A fitted model's guesses for materials that may not exist (not calculations).

With ML-r²SCAN+rVV10, we obtain for KSrRh3PtBi4 [P-1, #2] a plasma frequency of 2.89 eV. With ML-r²SCAN, we obtain for La2YMg2 [I4/mmm] a plasma frequency of 2.86 eV. With ML-r²SCAN, we obtain for MgIn12Sn3 [P4/mmm, #123] a plasma frequency of 7.62 eV. With ML-r²SCAN, we obtain for Sc6CS5 [C2/m, #12] a plasma frequency of 4.05 eV. With ML-r²SCAN, we obtain for ZnFe3Bi4 [R-3m, #166] a plasma frequency of 3.62 eV. Calculations on BaSr2Al6In3Au6 [C2/m, #12] with ML-r²SCAN yield a plasma frequency of 4.27 eV. With ML-r²SCAN, we obtain for Co3Si5Sb [P-3m1, #164] a plasma frequency of 4.67 eV. Calculations on BiGa [Pm-3m, #221] with ML-r²SCAN yield a plasma frequency of 8.25 eV. Calculations on Ta3Nb4Ni6 [R-3m] with ML-r²SCAN yield a plasma frequency of 2.53 eV. Calculations on BaYCu2 [P4/mmm, #123] with ML-r²SCAN yield a plasma frequency of 4.37 eV. With ML-r²SCAN, we obtain for La2CoGa8 [P4/mmm] a plasma frequency of 4.40 eV. Calculations on Y6Ti21C26 [Fm-3m] with ML-r²SCAN yield a plasma frequency of 2.58 eV. With ML-r²SCAN, we obtain for La4CuZnC2 [P-6m2, #187] a plasma frequency of 2.35 eV. Calculations on Pd9Zn4 [P21, #4] with ML-r²SCAN yield a plasma frequency of 3.43 eV. With ML-r²SCAN+rVV10, we obtain for Y6NbSe8 [Fm-3m, #225] a plasma frequency of 2.45 eV. Calculations on MnMoO4 [P-421m, #113] with ML-r²SCAN yield a plasma frequency of 0.93 eV. With ML-r²SCAN+rVV10, we obtain for La6YGeBi3Te2P [C2/m, #12] a plasma frequency of 2.41 eV. Calculations on BaIn2Mo3 [P6/mmm, #191] with ML-r²SCAN yield a plasma frequency of 3.97 eV. With ML-r²SCAN, we obtain for Sn2Ge3BiRh10Au5 [Pmmn] a plasma frequency of 3.50 eV. Calculations on Ba5CaAl4Pd [P4/nmm, #129] with ML-r²SCAN yield a plasma frequency of 1.95 eV. With ML-r²SCAN, we obtain for MgZrRh [Pnma, #62] a plasma frequency of 3.33 eV. With ML-r²SCAN, we obtain for CuAgNiZn2 [Cmcm] a plasma frequency of 6.48 eV. With ML-r²SCAN, we obtain for SrPd2F2 [C2/m] a plasma frequency of 2.47 eV. With ML-r²SCAN, we obtain for La3BiNTe [P21/m, #11] a plasma frequency of 1.70 eV. Calculations on Sr3Zn7Fe3Sn3Pt15 [P-4m2, #115] with ML-r²SCAN yield a plasma frequency of 3.01 eV. With ML-r²SCAN, we obtain for Mn2CoAl3 [C2/m] a plasma frequency of 2.60 eV. With ML-r²SCAN, we obtain for MgZrCoRh [Pmma] a plasma frequency of 2.93 eV. Calculations on Zr2In2Zn [C2/m, #12] with ML-r²SCAN yield a plasma frequency of 2.83 eV. Calculations on ScHf2Mn9 [R-3m, #166] with ML-r²SCAN yield a plasma frequency of 1.45 eV. With ML-r²SCAN, we obtain for Rh2Al8Ge [C2, #5] a plasma frequency of 3.76 eV. Calculations on Ir2PtCu [R3m] with ML-r²SCAN yield a plasma frequency of 6.99 eV. With ML-r²SCAN, we obtain for Hf3MoZn2 [Cmmm, #65] a Drude plasma frequency calculated with r2SCAN of 2.98 eV.